Estimated by a model fitted to DFT

formula; symmetry; case; theory; remark; result
HfO2; Pca21; Zr_Hf-W_Hf; surrogate HSE06; -; binding energy (positive if they attract) (W_Hf(-4) + Zr_Hf(0) → W_Hf–Zr_Hf(-4)) 0.17 eV
cubic BAs; F-43m; Si_B-N_As; estimated HSE06; shallow levels aren't counted; transition level above valence band (0/-1) 1.69 eV
hexagonal GaN; -; Cl_i-Ti_Ga; ML-estimated HSE06; -; binding energy (positive if they attract) (Ti_Ga(+1) + Cl_i(0) → Ti_Ga–Cl_i(+1)) 0.65 eV
HfZrO4; Pc; Sc_Zr-Ca_Hf, an ordered alloy; estimated HSE06; shallow levels aren't counted; transition level above valence band (+1/0) 0.69 eV
monoclinic ZrO2; -; N_i-K_Zr; surrogate HSE06; -; binding energy (positive if they attract) (Fermi level at the host's own trapped hole's level) -0.05 eV
sinoite (Si2N2O); -; Cl_O-Al_Si; ML-HSE06; -; binding energy (positive if they attract) (Al_Si(0) + Cl_O(+1) → Al_Si–Cl_O(+1)) 0.69 eV
α-Al2O3; -; Ti_Al-Fe_Al; estimated HSE06; -; binding energy (positive if they attract) (Fe_Al(-2) + Ti_Al(-1) → Fe_Al–Ti_Al(-3)) -0.43 eV
alpha-quartz SiO2; P3221; Ge on Si's site next to interstitial Cu; surrogate HSE06; -; binding energy (positive if they attract) (Ge_Si(0) + Cu_i(-1) → Ge_Si–Cu_i(-1)) 1.75 eV
hexagonal La2O3; -; Ti_La-Lu_La; surrogate HSE06; shallow levels aren't counted; transition level below conduction band (+2/+1) 4.84 eV
diamond cubic Si; -; Pd_Si-In_Si; ML-predicted HSE06; shallow levels aren't counted; transition level above valence band (+1/0) 0.45 eV
wurtzite AlN; P63mc; V_Al-W_Al; ML-HSE06; -; binding energy (positive if they attract) (W_Al(+1) + v_Al(-2) → W_Al–v_Al(-1)) 2.99 eV
rhombohedral perovskite LaAlO3; -; Si_Al-Cd_Al; estimated HSE06; -; binding energy (positive if they attract) (Cd_Al(-1) + Si_Al(+1) → Cd_Al–Si_Al(0)) 0.31 eV